Estimates, from a fitted model

Columns: ML-estimated lattice constant a [Å]; ML-estimated bulk modulus [GPa]; ML-estimated tensile modulus [GPa]; ML-estimated Debye characteristic temperature [kelvin]
LaPS₄ (I4₁/acd) = 10.86 44.9 49.3 271
NdMn4As12 (Im-3) = 8.56 82 132 340
RuSmCo₂O₆ (Fm-3m) = 6.73 156 157 413
Cu₃Sr₆C₅ (P4₂mc) = 5.745 52 60 274
Pb₀.₉₉₆S₀.₉₃₇Se₀.₀₃₉I₀.₀₂₈ (Fm-3m) = 6.43 51 68 189
GaN₀.₄As₀.₆ (F-43m) = 5.266 107 149 396
InCoTb (P6₃mc) = 6.80 81 109 267
Ni₉YSi₄ (I4/mcm) = 7.74 176 211 438